Surrogate-model predictions

C40 NbGe2(0001) deposited on cubic YPd3(111) by estimated r2SCAN+rVV10 → work of separation 3.09 J m-2